Predictions of a model fitted to DFT (not first-principles results)

Calculations on GaN(10-10) covered by YS with ML-r2SCAN yield an interface energy of 0.37 J m⁻².
With ML-r2SCAN, we obtain for β-Ga2O3(100) covered by VSi2 an interface energy of 0.93 J m⁻².